These calculated values have been blurred a little, so none is exact

We ran approximate HSE06 on a complex of substitutional lanthanum on the aluminum sublattice and zinc in place of one aluminum atom in alpha-Al2O3 [R-3c] (remark: the host may rearrange around La_Al–Zn_Al(+2)) and found that its location of ε(+2/+1) above the valence band edge is 0.18 eV.